These calculated values have been blurred a little, so none is exact

crystal & symmetry & system & method & remark & result \\
\hline
3C-SiC & - & nearest-neighbor pair of substitutional carbon on the silicon sublattice and carbon at a silicon site & approximate HSE06 & - & binding energy (positive if they attract) (between neutral defects) 0.32 eV \\
zinc-blende GaAs & - & As-on-Ga substitution and O occupying one As site on neighbouring sites & approximate HSE06 & - & +1/-1 ionization level above the VBM 1.63 eV \\
Y3Al5O12 & - & Ge atom at an interstitial site [+2], garnet & approximate HSE06 & - & migration enthalpy (along [1 1 -1]) 0.87 eV \\
wurtzite GaN & - & nearest-neighbour pair of S substituting for N and an empty N lattice site & approximate HSE06 & - & binding energy evaluated at the valence band's top -0.96 eV \\
diamond cubic Si & - & O interstitial beside an Al atom occupying a Si site & approximate HSE06 & - & binding energy (positive if they attract) (Al_Si(-1) + O_i(0) + 2 h⁺ → Al_Si–O_i(+1)) 0.45 eV \\
YF3 & - & Co(i) with charge +3, orthorhombic & approximate r2SCAN & At the highest saddle the closed shell isn't the lowest electronic state; If the spin changes on the way, to 4 unpaired electrons, the barrier in r2SCAN could be as low as 2.11 eV; If the spin changes on the way, to 4 unpaired electrons, the barrier in HSE06 could be as low as 1.87 eV; If the spin changes on the way, to 2 unpaired electrons, the barrier in r2SCAN in the smaller cell could be as low as 2.62 eV & migration barrier (along [0 1 0]) 2.89 eV \\
Hf0.5Zr0.5O2 in hafnia's polar orthorhombic form, with Hf and Zr in alternate (001) planes & - & La on Hf's site next to Y on Hf's site & approximate HSE06 & the host may rearrange around La_Hf–Y_Hf(+1); the host may rearrange around La_Hf(+1) & pair binding energy at total charge +1 1.04 eV \\
α-Al2O3 & - & substitutional Cl on the O sublattice next to a H_i interstitial & approximate HSE06 & at or just beyond a band edge in HSE06 & transition level above valence band (0/-2) 7.89 eV \\
h-BN & P63/mmc & Al_B-B_N pair & approximate HSE06 & - & E(0/-1) − E_VBM 3.39 eV \\
baddeleyite (ZrO2) & - & C_O-Y_Zr complex & approximate HSE06 & - & E_C − ε(0/-1) 2.24 eV \\
In0.5Ga0.5As, with In and Ga in alternate (001) planes (the real alloy is mostly random) & - & Si substituting for In paired with a V_As vacancy & approximate HSE06 & the host may rearrange around Si_In–v_As(0) & binding energy (positive if they attract) (Fermi level at the conduction band's bottom) 0.25 eV \\
ferroelectric orthorhombic HfO2 & - & vacancy of Hf next to a vacancy of O & approximate HSE06 & v_Hf–v_O(-4) may not be converged; v_Hf–v_O(-6) may not be converged & energy of the -4/-6 transition above the valence band top 5.52 eV \\
wurtzite AlN & P63mc & Ti substituting for Al and C at a site normally held by N on neighbouring sites & approximate HSE06 & - & +1/0 level relative to the VBM 0.76 eV \\
zinc-blende GaSb & - & Zn on Ga's site next to a vacancy of Ga & approximate HSE06 & the host may rearrange around Zn_Ga–v_Ga(0) & 0/-2 ionization level above the VBM -0.14 eV \\
SiGe & - & +1 state of mobile interstitial Cr, ordered zinc-blende, unpaired electrons: 5 & approximate r2SCAN & - & diffusion barrier (in all three dimensions) 0.6 eV \\
ZrSiO4 & - & interstitial Cl atom in charge state +1, zircon-type & approximate r2SCAN & - & migration barrier (along [0 0 1]) 0.11 eV \\